A machine-learned model estimated all of the following values to approximate the stated functional; they are not calculations or measurements. Some random noise has been added.

For the (Cd_Cu–Cl_i) defect complex in cuprite (Cu2O), we find the estimated HSE binding energy (positive if they attract) (between neutral defects) to be 2.16 eV.
Estimated HSE puts the binding energy (positive if they attract) (between neutral defects) for a complex of Co in an interstitial position and a vanadium dopant on a Hf site in hafnium oxide (HfO₂) (Pca2₁) at 2.4 eV.
The estimated HSE E_bind (positive if bound) for neutral pair from neutral constituents for a defect pair of manganese at an interstitial site and a vacancy on the oxygen sublattice in monoclinic ZrO2 (P21/c) is about 1.26 eV.
The estimated HSE data give the binding energy for neutral defects (positive means attraction) for a nearest-neighbor V_Sn–Bi_O pair in α-tin(II) oxide (P4/nmm) as about 1.9 eV.
Using estimated HSE, we find that the complex binding energy (neutral pair from neutral constituents, energy cost of separating the pair) for a nearest-neighbor As_Ti–Al_i pair in anatase (TiO2) is 1.0 eV.
Method: estimated HSE; property: Eb (> 0 is attractive) for neutral defects; structure: H on O's site next to Mo on Hf's site in monoclinic HfO2 (P21/c); value: 0.6 eV.
As for Sn on Ge's site next to interstitial B in rutile GeO2 (P42/mnm), the pair binding energy for neutral pair from neutral constituents (> 0 is attractive) with estimated HSE comes out at 0.6 eV.
As for phosphorus on the S sublattice paired with one bromine atom in place of a host S atom at nearest-neighbour distance in single-layer MoS2, the defect binding energy (pair and separate parts all uncharged, positive means bound) with estimated HSE comes out at 1.8 eV.
Note that the estimated HSE binding energy Eb (energy released on pairing) for neutral pair from neutral constituents for Oᵢ–Se(O) in monoclinic indium gallium zinc oxide (P2/m, #10, compositionally ordered alloy) is 0.4 eV.
If estimated HSE is used for a F–Br defect pair (Fᵢ–Br_O) in o-hafnium oxide (Pca2₁), the resulting binding energy (positive if they attract) (between neutral defects) is 3.9 eV.
Going by estimated HSE, the E_b (neutral defects, > 0 is attractive) for Al on Sn's site next to Cl on O's site in rutile SnO2 (P42/mnm) should be about 3.3 eV.
As for an interstitial fluorine atom adjacent to tellurium replacing oxygen in sinoite (disilicon dinitride oxide), the binding energy (positive if they attract) (between neutral defects) with estimated HSE comes out at -0.3 eV.
For the Ca-Cl pair (Ca<sub>Be</sub>–Cl<sub>O</sub>) in wurtzite BeO, the estimated HSE binding energy of the complex (energy released on pairing) for neutral defects is 0.68 eV.
The estimated HSE data give the binding energy (positive if they attract) (between neutral defects) for interstitial gold next to a phosphorus substitutional on hafnium (Au_i–P_Hf) in o-hafnia (Pca2_1, no. 29) as 4.9 eV.
The table lists the estimated HSE E$_{bind}$ (energy released on pairing) for neutral defects for the $\mathrm{Cl_{i}}$-$\mathrm{Al_{Ga}}$ complex in GaAs as 0.2 eV.
Checked the estimated HSE binding energy of the complex for neutral defects (> 0 is attractive) for the Ga-La pair (Ga_B–La_B) in cubic BAs (F-43m) and got about 0.65 eV.
